Estimates from a network trained on simulations for real and hypothetical materials (not calculations)

We ran ML-r²SCAN on glassy 79GeO2·21WO3 (remark: a learned potential made the glass) and found that its dielectric constant κ (static) is 6.44.

When the (0001) La8Ge3PTe4 surface (#166) is calculated with ML-r²SCAN+rVV10, the γ_surf is 1.13 J m⁻².

We ran an ML model of a dielectric-dependent hybrid with spin–orbit coupling on the junction between β-Ga1.5Al0.5O3 and β-Ga0.75Al1.25O3, pseudomorphic on β-Ga2O3(001) (remark: this method failed a lab check) and found that its valence-band offset (β-Al0.5Ga1.5O3 minus β-Al1.25Ga0.75O3) is 0.21 eV.

We ran an ML model of a dielectric-dependent hybrid with spin–orbit coupling on the junction between BiYO3 and PbTiO3, pseudomorphic on SrHfO3(001) (remark: this method failed a lab check) and found that its valence-band offset (BiYO3 minus PbTiO3) is -0.09 eV.

We ran ML-DD-r²SCANH with spin-orbit coupling on Ca2Sb3(BF4)4F9 (#143) and found that its estimated band gap is 9.30 eV.

When the (100) surface of TaGe3P2 (I-4m2) is calculated with ML-r²SCAN, the workfunction is 4.69 eV.

When the interface between La and β-Ga2O3(100) is calculated with ML-r²SCAN with HSE06 band edges (remark: this method failed a lab check), the barrier height ΦBn is 0.04 eV.

When a two-layer CuCl(OH) slab is calculated with ML-r²SCAN+rVV10 (remark: this method failed a lab check), the energy per unit area required to separate the layers is 0.449 J m⁻².

When glassy 29.6La2O3·47.9HfO2·11.3B2O3·11.3TiO2 is calculated with ML-r²SCAN with HSE06's shift (remark: a learned potential made the glass; this method failed a lab check), the estimated optical gap E_opt from Tauc extrapolation is 4.71 eV.

We ran ML-r²SCAN+rVV10 on melt-quenched amorphous Ga90Co5B5 (3.268 g/cm3) (remark: a learned potential made the glass) and found that its ΔEf is 0.26 eV atom⁻¹.

When the (21-30) GdCo3B2 surface (#191) is calculated with ML-r²SCAN, the γ_surf is 2.40 J m⁻².

When In0.5Al0.5Sb/AlSb on Al0.5Ga0.5Sb(001) is calculated with ML-HSE06 with spin–orbit coupling (remark: this method failed a lab check), the valence-band offset (In0.5Al0.5Sb minus AlSb) is 0.37 eV.

When Cu on BAs(110) is calculated with ML-r²SCAN, the interfacial energy γ is 1.52 J m⁻².

We ran ML-r²SCAN on the interface between ScPd3 and CdSe(10-10) and found that its interfacial energy γ is 0.27 J m⁻².

When melt-quenched amorphous Zr63Ga37 is calculated with ML-r²SCAN (remark: a learned potential made the glass), the ΔEf is -0.35 eV atom⁻¹.

We ran ML-r²SCAN+rVV10 on Ra3Ca3La4Y4O18 (#2) and found that its shear elastic modulus is 58 GPa.